Formula & Space group & Method & Electrical resistivity at 300 K [uOhm cm] \\
\hline
orthorhombic Mg2BeB2C3 & No. 38 & ML-DFT (PBEsol) & 27.0 \\
tetragonal Y2Sn3Sb & No. 141 & ML-PBEsol+SOC & 30.6 \\
CaZn2Si2 & I4/mmm & ML-DFT (r2SCAN) & 19.7 \\
hexagonal ZrCuZn & No. 189 & ML-PBEsol+SOC & 64 \\
orthorhombic Nd3Mg3AlAg2 & No. 47 & ML-DFT (r2SCAN) & 72 \\
rhombohedral Ca3Te4 & No. 166 & ML-DFT (r2SCAN) & 54 \\
tetragonal Nb4VSi3 & No. 140 & ML-DFT (r2SCAN) & 49 \\
monoclinic Sc6CoCu3Ni5Pt5 & No. 6 & ML-DFT (r2SCAN) & 22.1 \\
cubic LiLaAu9 & No. 216 & ML-PBEsol+SOC & 45.5 \\
CrPt6Sb & P4/mmm & ML-DFT (r2SCAN) & 45.8 \\
CoAs2 & C2/m & ML-DFT (r2SCAN) & 37.6 \\
Na5Sn2 & R-3m & ML-DFT (r2SCAN) & 55 \\
trigonal Hf3ZnNi5Ge2S & No. 164 & ML-DFT (PBEsol) & 63 \\
triclinic ZrSc3Sn3P6 & No. 1 & ML-DFT (r2SCAN) & 31.5 \\
orthorhombic Hf3AlN & No. 63 & ML-PBEsol+SOC & 30.3 \\
orthorhombic Ti6Ir5Au2 & No. 47 & ML-DFT (r2SCAN) & 43.2 \\
trigonal Cu2Pd3 & No. 164 & ML-DFT (r2SCAN) & 5.2 \\
MgZn2-type ZrRu2 & - & ML-DFT (r2SCAN) & 120 \\
HfTa7Zn2Fe14 & P4 & ML-DFT (r2SCAN) & 49 \\
Ca4SiO2 & Amm2 & ML-DFT (r2SCAN) & 73 \\
orthorhombic Sc2CoZn4Si2 & No. 74 & ML-DFT (r2SCAN) & 41.3 \\
monoclinic ScAu8Ga2 & No. 12 & ML-PBEsol+SOC & 26.7 \\
hexagonal YAgSn & No. 186 & ML-DFT (r2SCAN) & 30.8 \\
cubic Ba3SbO & No. 221 & ML-PBEsol+SOC & 37.9 \\
DyMn2Co3 & P63mc & ML-DFT (r2SCAN) & 53 \\
CaBe2Ge2-type SmNi2As2 & - & ML-DFT (r2SCAN) & 32.1 \\
monoclinic Cr5BiSe5 & No. 12 & ML-DFT (r2SCAN) & 95 \\
monoclinic Ta12Nb8Ga3Si5Ge2 & No. 6 & ML-DFT (PBEsol) & 48 \\
orthorhombic MnTaN2 & No. 63 & ML-DFT (r2SCAN) & 57 \\
hexagonal Nd2RhSi3 & No. 191 & ML-DFT (r2SCAN) & 42.0 \\
monoclinic Nb2VSe4 & No. 12 & ML-DFT (PBEsol) & 173 \\
monoclinic La5Te2 & No. 15 & ML-DFT (r2SCAN) & 256 \\